Learned estimates of DFT results for known or invented materials (not simulated directly)

We ran ML-r2SCAN and r2SCAN+rVV10 on Rb3KIn2I6 (space group I-42m) and found that its electronic part of the relative permittivity (εel) is 3.8.
We ran ML-r²SCAN on SiSb2Br2 (space group P-3m1) and found that its ion-clamped dielectric constant (r²SCAN) is 7.2.
When Cs4Li3TlZn3Se7 (space group Pmmm) is calculated with ML-r²SCAN, the ion-clamped dielectric constant (r²SCAN) is 4.7.
When RaCaF4 (space group Cmc21) is calculated with ML-r²SCAN, the electronic part of the relative permittivity (εel) is 2.3.
We ran ML-r2SCAN and r2SCAN+rVV10 on Rb2Li3GaS4 (space group Ibam) and found that its electronic part of the relative permittivity (εel) is 3.7.
When BaLa6Te4(VTe4)4 (space group P-1) is calculated with ML-HSE06, the electronic part of the relative permittivity (εel) is 12.
We ran ML-r²SCAN on Sr18CaTi6Ge2O36 (space group Fmmm) and found that its electronic part of the relative permittivity (εel) is 4.3.
We ran ML-HSE06 on Na2MnF7 (space group C2/c) and found that its electronic part of the relative permittivity (εel) is 2.3.
When Ca3Cr2Pd3O16 (space group R-3m) is calculated with ML-HSE06, the electronic part of the relative permittivity (εel) is 4.9.
When LiInS2 (space group P63/mmc) is calculated with ML-r²SCAN, the ion-clamped dielectric constant (r²SCAN) is 6.2.
We ran ML-HSE06 on ordered Mg0.5Zn0.5O (space group R-3m) and found that its electronic part of the relative permittivity (εel) is 3.6.
When ZnGeF6 (space group P-31c) is calculated with ML-HSE06, the electronic part of the relative permittivity (εel) is 2.2.
We ran ML-r2SCAN and r2SCAN+rVV10 on MgZn3Se4 (space group Iba2) and found that its electronic part of the relative permittivity (εel) is 5.8.
When C3H4N6O2 (space group P21/c) is calculated with ML-r²SCAN, the ion-clamped dielectric constant (r²SCAN) is 2.9.
When Ba7CaBi16S8O40 (space group C2/m) is calculated with ML-HSE06, the electronic part of the relative permittivity (εel) is 4.4.
When Zn5Sb2Te4 (space group P42/mnm) is calculated with ML-r2SCAN and r2SCAN+rVV10, the electronic part of the relative permittivity (εel) is 10.